A fitted model's guesses for possibly hypothetical materials (not simulated directly).

Formula, Space group, System, Functional, Result
triclinic LiTl₂FePb₂Se₂, P1, 300 K, ML-r²SCAN+rVV10, monoisotopic lattice thermal conductivity 0.5 W/(m K)
orthorhombic Ce₂Te₃SO₁₂, Imma, -, ML-r²SCAN, "Tr(κL)/3 of the isotopically pure material at 300 K (BTE, r2SCAN functional) 1.9 W/(m K)"
tetragonal KCaSb, P4/nmm, -, ML-r²SCAN, "Tr(κL)/3 of the isotopically pure material at 300 K (BTE, r2SCAN functional) 1.9 W/(m K)"
tetragonal ZnBGaGeN₄, I4̄, temperature: 300, ML-r²SCAN, "Tr(κL)/3 of the isotopically pure material at 300 K (BTE, r2SCAN functional) 56 W/(m K)"
tetragonal CaMn₂As₂, I4/mmm, 300 K, ML-r²SCAN, monoisotopic lattice thermal conductivity 2.9 W/(m K)
monoclinic BaZrSi₂O₇, P2₁/c, 300 K, ML-r²SCAN, monoisotopic lattice thermal conductivity 3.1 W/(m K)
orthorhombic SrTaF₇, Amm2, 300 K, ML-r²SCAN, monoisotopic lattice thermal conductivity 1.0 W/(m K)
triclinic Sr₃Ga₃N₅, P1̄, -, ML-r²SCAN, "Tr(κL)/3 of the isotopically pure material at 300 K (BTE, r2SCAN functional) 4 W/(m K)"
tetragonal Ba₂LaKCl₈, I4/mmm, -, ML-r²SCAN, "Tr(κL)/3 of the isotopically pure material at 300 K (BTE, r2SCAN functional) 1.2 W/(m K)"
rhombohedral NaPt₂Se₃, R3̄m, -, ML-r²SCAN, "Tr(κL)/3 of the isotopically pure material at 300 K (BTE, r2SCAN functional) 4 W/(m K)"
CaSO4, P-31m, -, ML-r²SCAN, "Tr(κL)/3 of the isotopically pure material at 300 K (BTE, r2SCAN functional) 3 W/(m K)"
rhombohedral ordered Mg₀.₅Zn₀.₅Te, R3m, 300 K, ML-r²SCAN+rVV10, monoisotopic lattice thermal conductivity 12 W/(m K)
Sc2MoO6, P-31m, at 300 K, ML-r²SCAN, monoisotopic lattice thermal conductivity 6 W/(m K)
Cd2ZnS3, Imm2, -, ML-r²SCAN+rVV10, "Tr(κL)/3 of the isotopically pure material at 300 K (BTE, r2SCAN functional) 10 W/(m K)"
FeAsO4, Cmcm, at 300 K, ML-r²SCAN+U, monoisotopic lattice thermal conductivity 9 W/(m K)
tetragonal Ag₂HgSiTe₄, I4̄, -, ML-r²SCAN, "Tr(κL)/3 of the isotopically pure material at 300 K (BTE, r2SCAN functional) 0.4 W/(m K)"